{"formula": "Y6AsSb3S2", "sg": "C2/m", "xc": "ML-r2SCAN", "bulk modulus K [GPa]": 75}
{"formula": "NiPd4Pt2", "sg": "Cmmm", "xc": "ML-r2SCAN", "bulk modulus K [GPa]": 203}
{"formula": "Rb8In5Si15Pt28Rh12", "sg": "P-3m1", "xc": "ML-PBEsol", "bulk modulus K [GPa]": 62}
{"formula": "Zn3MnFe8S16", "sg": "P-42_1c", "xc": "ML-r2SCAN", "bulk modulus K [GPa]": 53}
{"formula": "Sc2GaMoO6", "sg": "R3", "xc": "ML-r2SCAN+U", "bulk modulus K [GPa]": 198}
{"formula": "SrYGe3", "sg": "I4mm", "xc": "ML-r2SCAN", "bulk modulus K [GPa]": 56}
{"formula": "La4GaSn3", "sg": "Pmm2", "xc": "ML-r2SCAN", "bulk modulus K [GPa]": 57}
{"formula": "Nb2Mo4C3N", "sg": "R-3m", "xc": "ML-PBEsol", "bulk modulus K [GPa]": 321}